Surrogate-model predictions

[surrogate HSE06] polar orthorhombic HfO2, As on O's site next to interstitial F: fixed-charge binding energy (q = +2) = 1.8 eV
[ML-predicted HSE06] 3C-SiC, complex of a single Co interstitial and the P_Si substitutional defect at nearest-neighbour separation: complex binding energy with E_F at the valence band's top = -1.18 eV
[surrogate HSE06] theta-Al2O3 (space group C2/m), H interstitial and Lu on the Al sublattice on neighbouring sites: binding energy for all-neutral constituents = 0.18 eV